Approximate values from a learned model for materials that may not exist (not calculations)

ML-r2SCAN run on Ca₃Zr₈Zn₂Ga₁₁ (I4/m) finished: ωp = 2.09 eV
ML-r2SCAN run on Mg₁₄Ga₁₄Ag₆Pt₃Au₃ (C2/m) finished: intraband plasma energy at the r2SCAN level = 4.89 eV
ML-r2SCAN run on Na₄Mg₄Pb₃ (Pmmm) finished: ωp = 2.34 eV
ML-r²SCAN+rVV10 run on In₈Se (I4/mmm) finished: ωp = 5.97 eV